K2TlScBr6 (Cm, no. 8) by ML-r2SCAN+rVV10 -> mean electron effective mass 3.9 m_e
InAs1−xPx (x = 0.625)–GaAs heterointerface on In0.125Ga0.875As(001) by ML-HSE06 with spin–orbit coupling (remark: this method failed a lab check) -> hole barrier from the first layer into the second -0.07 eV
Rb3YTh2Te6 (P4mm) by ML-r2SCAN+rVV10 -> predicted band gap 0.00 eV
NbPt3(011) (Pmmn, no. 59) by ML-DFT-r2SCAN -> work function 5.15 eV